These calculated values have been blurred a little, so none is exact.

Applied to N on O's site next to a vacancy of O in rutile SnO2 (P42/mnm), approximate HSE06 gives the metastable E(+4/+3) - E_VBM as about 1.1 eV.
Approximate HSE06 predicts the association energy (energy cost of separating the pair) for neutral pair from neutral constituents for Sn on Ga's site next to Sn on Ga's site in InGaZnO4 (P2/m, an ordered alloy) to be about -0.23 eV.
With approximate r2SCAN+rVV10 with HSE06 band edges, the CBO (BiTeBr relative to In2Se3-tet) for 1L-BiTeBr/1L-In2Se3-tet is -1.7 eV.
Approximate r2SCAN (VASP, on a learned potential's structure, cutoff ev: 450, mesh ang: 32, semicore: True) | a Σ9(114) grain boundary in W (structure 2) with Cl at both interstitial site 2 and the spacious substitutional site | segregation energy normalised per defect | -2.31 eV
The approximate HSE06 with spin–orbit coupling n-SBH change for substitutional Se on Si site 2, coordinated by 4 Ti and 2 Si, on the film side of the interface between Si and amorphous Ti0.50Si0.50 (wide sample 3) is about 0.0 eV.
With the approximate r²SCAN functional, the barrier to migration along the (0 1 0) plane for He_i migration in ordered Hf0.5Zr0.5O2 (Pc, #7, ordered ferroelectric, q = 0) works out to about 1.83 eV.
